Neural-network predictions for materials that may not exist (not first-principles results)

With ML-r2SCAN meta-GGA, we obtain for a-TiAlB (atomic ratio Ti:Al:B = 46:11:43) (remark: a learned potential made the glass) a density (d) of 4.3 g/cm³.